{"formula": "Co3Ge4", "sg": "C2/m", "xc": "ML-r2SCAN meta-GGA", "width of the hyperbolic region [eV]": 0.000}